# Neural-network predictions for possibly hypothetical materials (not first-principles results)

Ba5Ta4O15 in P-3m1 by ML-DFT-r2SCAN -> total (electronic + ionic) dielectric constant 42